Neural-network predictions for real and hypothetical materials (not simulated directly):

Formula & Theory & Remark & Electron Schottky barrier [eV] \\
\hline
I4$_1$md NbAs(001) contact on R$\bar{3}$m RbLuSe$_2$(10$\bar{1}$1) & ML-r²SCAN+rVV10 with HSE06 band edges & this method failed a lab check & 0.57 \\
Fm$\bar{3}$m LaMg$_3$(100) contact on R3m GeTe(11$\bar{2}$0) & ML-r²SCAN+rVV10 with HSE06 band edges & this method failed a lab check & 0.44 \\